## cubic PtRhNb₆(100) surface (Pm3̄)
an ML model of the study of adsorption in HSE06+D4 (starting from r2SCAN's structures) results
HSE06-D4 E_ad of O: -2.7 eV

## monoclinic Ca₂V₂O₇ (calcium pyrovanadate) (C2/m), (110) face
an ML model of the study of adsorption in HSE06 (starting from r2SCAN's structures) results
E_ads(O) from HSE06: 3.5 eV

## triclinic Ti₃V₂O₇Te(011̄) surface (P1)
ML-RPBE results
ΔE_CO* (RPBE): -0.7 eV

## trigonal Pt₇Nb₈O₂₄(0001) surface (P3m1)
an ML model of the study of adsorption in HSE06+D4 (starting from r2SCAN's structures) results
HSE06-D4 E_ad of H: -1.1 eV

## orthorhombic Rh₂₀Fe₅Ga₉Al₆(001) surface (Pmmm)
ML-RPBE results
DFT (RPBE) adsorption energy for O*: 0.5 eV

## Mg3Pd2In (P4/mmm), (110) surface
ML-RPBE results
ΔE_CO* (RPBE): -0.5 eV

## rhombohedral SrSnB₂O₆(202̄5) surface (R3̄)
ML-DFT (r2SCAN) results
energy of adsorption of CH₃ (r²SCAN meta-GGA): 1.0 eV

## orthorhombic Zr₂CaSrO₆(100) surface (Imm2)
ML-DFT (r2SCAN) results
energy of adsorption of CO (r²SCAN meta-GGA): -0.8 eV

## tetragonal Pd₉MgSc₂(102) surface (P4/mmm)
ML-RPBE results
ΔE_CO* (RPBE): -1.6 eV

## LiCa2NS (P4/mmm), (211) surface
an ML model of the study of adsorption in HSE06 (starting from r2SCAN's structures) results
E_ads(O) from HSE06: -0.3 eV

## orthorhombic SnPt₂Ge(001) surface (Pmmn)
ML-DFT (r2SCAN) results
energy of adsorption of NH₃ (r²SCAN meta-GGA): -0.7 eV

## orthorhombic CrTi₂(010) surface (Cmcm)
ML-DFT (r2SCAN) results
energy of adsorption of CO (r²SCAN meta-GGA): -3.4 eV

## orthorhombic TaTi₂C₃(130) surface (Immm)
an ML model of the study of adsorption in HSE06+D4 (starting from r2SCAN's structures) results
HSE06-D4 E_ad of H: -0.2 eV

## orthorhombic Sn₅Al₂Fe₃(001) surface (P2₁2₁2₁)
ML-RPBE results
DFT (RPBE) adsorption energy for H*: -0.2 eV

## orthorhombic In₂IrEu(110) surface (Cmcm)
ML-RPBE results
ΔE_CO* (RPBE): -1.4 eV

## cubic Zn₁₁AgSc(110) surface (Im3̄m)
ML-RPBE results
DFT (RPBE) adsorption energy for H*: -0.1 eV